Estimated by a model fitted to DFT

ML-estimated DFT-HSE06 predicts that vacancy-mediated Ru diffusion on the C sublattice in 3C-SiC (space group F-43m, cubic) (q = +1) has a migration barrier of 5.82 eV.
estimated DFT-HSE06 predicts that the Te-Be pair (Te_O–Be_i) in monoclinic HfO2 (space group P21/c, monoclinic) (remark: shallow levels aren't counted) has a transition level above valence band (+2/0) of 4.21 eV.